Within ML-r²SCAN, a neutral iron vacancy in NiAlFe$_{6}$ in No. 12 (Fe-rich growth conditions) is found to have a defect formation enthalpy ΔH$_{f}$ of 1.56 eV.

Within ML-r²SCAN, Fe$_{12}$ZrHf$_{2}$Si$_{9}$ in No. 123 is found to have a ΔH$_{f}$ of -0.38 eV per atom.

Sc$_{5}$AsS$_{6}$ in No. 2 was studied in ML-r²SCAN, where its B$_{0}$ equals 69 GPa.

Tl$_{8}$Np$_{3}$ThPu$_{3}$CeS$_{16}$ in No. 105 was studied in ML-r2SCAN+rVV10, where its G equals 22.9 GPa.